YAgS2 (102) (P212121, orthorhombic), from the bulk band edges | ML-HSE06 | IP: 6.12 eV
MgGa2SiP4 (I-42m), (102) surface, from the bulk band edges | ML-HSE06 | IP: 5.91 eV
FePS (001) (P21/c, monoclinic), from the bulk band edges | ML-HSE06 | IP: 5.96 eV
Hf2ON2 (0001) (P-3c1, trigonal), from the bulk band edges | ML-HSE06 | IP: 6.85 eV
In3SnPSe6S (111) (P-1, triclinic), from the bulk band edges | ML-HSE06 | IP: 5.59 eV
Tl2GeS3 (110) (C2/c, monoclinic), from the bulk band edges | ML-HSE06 | IP: 5.19 eV
Bi3ScO6 (21-34) (R-3, rhombohedral), from the bulk band edges | ML-HSE06 | IP: 5.30 eV
CoHfF6 (20-25) (R-3m, rhombohedral), from the bulk band edges | ML-HSE06 | IP: 8.71 eV
TlTmO2 (01-1) (P1, triclinic), from the bulk band edges | ML-r2SCAN+rVV10 (remark: 4f levels left out) | IP: 4.71 eV
Ba2AcUO6 (010) (P21/c, monoclinic), from the bulk band edges | ML-HSE06 | IP: 4.71 eV
Sr2BN2F (001) (Pnma, orthorhombic), from the bulk band edges | ML-HSE06 | IP: 5.00 eV
BaCuTeF (110) (P4/nmm, tetragonal), from the bulk band edges | ML-HSE06 | IP: 3.86 eV
strontium magnesium fluoride (010) (Cmc21, orthorhombic), from the bulk band edges | ML-r2SCAN | IP: 8.91 eV
ScMgO3 (100) (Pnma, orthorhombic), from the bulk band edges | ML-r2SCAN | IP: 6.34 eV
CuSiO3 (R-3), (01-12) surface, from the bulk band edges | ML-r2SCAN | IP: 6.80 eV
Li3AuS2 (011) (Ibam, orthorhombic), from the bulk band edges | ML-HSE06 | IP: 5.16 eV
Ac3B3H4C8N8 (10-1) (Cc, monoclinic), from the bulk band edges | ML-r2SCAN | IP: 5.62 eV
ordered Ba2.25Ca0.75WN4 (100) (Pmn21, orthorhombic), from the bulk band edges | ML-HSE06 | IP: 3.19 eV
Li6BeO4 (20-1) (C2/c, monoclinic), from the bulk band edges | ML-r2SCAN | IP: 4.43 eV
Hf3V2Cd3P4O24 (10-14) (R3m, rhombohedral), from the bulk band edges | ML-HSE06 | IP: 8.41 eV
LiBaBO3 (111) (P213, cubic), from the bulk band edges | ML-HSE06 | IP: 5.61 eV
C22H36N6NiO2S4 (111) (P-1, triclinic), from the bulk band edges | ML-HSE06 | IP: 5.35 eV
Pb2NiSO6 (111) (Fm-3m, cubic), from the bulk band edges | ML-r2SCAN+U | IP: 5.58 eV
stannite copper cadmium germanium sulfide (001), from the bulk band edges | ML-r2SCAN | IP: 4.95 eV